Estimates, from a fitted model

For each compound: ML-estimated thermal conductivity [W/mK]; ML-estimated tensile modulus [GPa]; ML-estimated formation energy [eV per atom]
Tl3SbTe4: 0.51 24.5 -0.22
SmSiPd: 7.6 117 -1.0
Al3Sn2Te6: 0.87 37.4 -0.48
GdOPSe2: 1.62 58 -1.7
Ge(Hg2S3)2: 0.64 46.0 -0.29
Ta8Tl2Pt3S24: 3.00 60 -0.9
P2Pt3S8: 4.01 30.9 -0.38
ZrAs2O5: 2.70 54 -2.2
Ta3CrAuN7: 4.95 259 -0.76
Ti4.962Zr0.03Ge2.416Al0.592: 6.2 200 -0.66
KIn(HO)4: 2.69 56 -1.4
Ca2.5Sm1.5Bi3: 1.30 61 -1.0
Ca0.9La0.1FeAs2: 1.90 98 -0.72
KSnBr3: 0.430 18.9 -1.3
Tl3PS3: 0.451 16.6 -0.39
LiIn2AgS4 (space group I-42d, no. 122): 1.95 44.6 -0.8
SnCl4: 1.25 11.8 -1.1
AgBi3Se5: 0.63 42.4 -0.29
Ba6Hg25S27: 0.423 44.3 -0.66
KAg3O2: 1.02 30.8 -0.54
Rb6Ag3Sb2P3Se12: 0.394 21.5 -0.67
SiGe4S4 (space group Pbam, no. 55): 2.31 35.1 -0.40
BaMg2Zn3As4: 1.80 85 -0.69
Zr0.9Y0.1O1.926: 2.93 215 -3.8
Cs2YLuH8: 1.90 36.6 -0.50
ZnSnPAs0.3Sb0.7: 2.22 81 -0.22
Ni0.15Mg1.85B2O5: 8.1 200 -2.9
Ge3NiP4: 8.5 127 -0.22
NaBiSeO: 0.92 59 -1.1
NaGd(MoO4)2: 2.67 78 -2.5
Fe1.94Mg0.06SiO4 (space group Pnma, no. 62): 2.90 134 -2.2
ZnCu2Se4: 8.6 49.9 -0.35